Q: What does ML-DFT (r2SCAN) give for Cu$_2$Pt$_4$MgCa (R$\bar{3}$m)?
A: The formation energy per atom is -0.54 eV per atom.

Q: What does ML-r²SCAN+U+rVV10 give for NiSb$_3$O$_6$ (P4$_2$)?
A: The formation energy per atom is -1.40 eV per atom.

Task: estimate the ML-r²SCANh result for W$_{12}$SnZn$_{11}$Se$_{48}$ (C2).
Answer: formation energy per atom -0.52 eV per atom

Q: What does ML-DFT (r2SCAN) give for Pt$_4$Ta (I4/mmm)?
A: The formation energy per atom is -0.59 eV per atom.

Task: estimate the ML-DFT (r2SCAN) result for SrAg$_2$Te$_2$ (I4/mmm).
Answer: formation energy per atom -0.81 eV per atom

Q: What does ML-r²SCAN+rVV10 give for K₃RbCd₄As₄ (P3̄, no. 147)?
A: The formation energy per atom is -0.53 eV per atom.

Task: estimate the ML-r²SCAN+rVV10 result for LaIn3O6 (C2/c).
Answer: formation energy per atom -2.32 eV per atom

Task: estimate the ML-r²SCAN+rVV10 result for Ir2MoO7 (P21/c).
Answer: formation energy per atom -1.37 eV per atom